Approximate values: calculated results with some random noise added.

When a vacancy–Be defect pair (V_Ga–Be_Ga) in gallium(III) arsenide (GaAs) (remark: Be_Ga–v_Ga(0) can rearrange into a lower defect; the host may rearrange around Be_Ga–v_Ga(0); Be_Ga–v_Ga can rearrange into a lower defect) is treated with approximate HSE06, the (0/-) defect level above the top of the valence band is about -0.03 eV.
The approximate HSE06 data give the (+/0) defect level below the bottom of the conduction band for B-site Mg in cubic boron nitride as about 6.0 eV.
The approximate r²SCAN (VASP, on a learned potential's structure, coarse mesh) functional places the per-defect segregation energy for the Cu Σ5(210) grain boundary with substitutional S at the tight site in a 2-fold supercell at -0.82 eV.
Within the approximate HSE06 approximation, the impurity segregation energy (interface minus bulk GaAs) for carbon occupying the arsenic site at the boundary between the AlAs layer and the underlying GaAs(001) (1.56×10¹⁴ per cm²) takes the value about -0.50 eV.
Approximate HSE06 complex binding energy for neutral pair from neutral constituents (> 0 is attractive) for a vacancy–N defect pair (V_O–N_O) in alpha-aluminium oxide (No. 167): about 2.54 eV.
[approximate HSE06] The segregation energy from bulk Si for Al incorporated on Ge or Si sites at the boundary between the Ge layer and the underlying Si(111) (1.95×10¹⁴ per cm²) is about -0.60 eV.
For N migration by the vacancy mechanism in Si (Fd-3m, diamond-cubic, on Si's site, paired with a vacancy of Si, charge -1, unpaired electrons: 2), we find the approximate r²SCAN Em (3D) to be 3.0 eV.
[approximate HSE06] The complex binding energy for neutral pair from neutral constituents (> 0 is attractive) for a Ti–C defect pair (Ti_Hf–C_O) in ferroelectric orthorhombic hafnium dioxide is 1.22 eV.
Applied to La-site Zr in hexagonal lanthanum(III) oxide (No. 164) (remark: a level of Zr_La(0) may be missing), approximate HSE06 gives the metastable (+/0) defect level below the bottom of the conduction band as 1.04 eV.
The approximate HSE06 functional places the (5+/3+) defect level above the top of the valence band for C on O's site next to Fe on Ga's site in beta-Ga2O3 (C2/m) (remark: the host may rearrange around C_O–Fe_Ga(+5); C_O–Fe_Ga(+5) may not be converged) at 2.38 eV.
This section concerns a vacancy–vacancy defect pair (V_Mg–V_Mg) in magnesia (MgO) (remark: v_Mg–v_Mg(0) can rearrange into a lower defect; the host may rearrange around v_Mg–v_Mg(0)), whose (0/2-) defect level above the top of the valence band in approximate r²SCAN is 0.43 eV.
Estimated CBO (second layer relative to the first layer) for the InAlP (In content 37.5%)/In0.125Al0.1875Ga0.6875As heterojunction grown on GaAs(001) (approximate HSE06 with spin–orbit coupling): about 0.04 eV.
For the (0/-) defect level above the top of the valence band of an Al vacancy in aluminium nitride (AlN) (remark: v_Al can rearrange into a lower defect), approximate HSE06 yields 1.49 eV.
Method: approximate r²SCAN; property: peak energy of the highest guest-atom jump; structure: vacancy-assisted diffusion of substitutional S on O sites in α-quartz silicon dioxide (charge state 0) (remark: At the highest saddle the closed shell isn't the lowest electronic state); value: 4.30 eV.
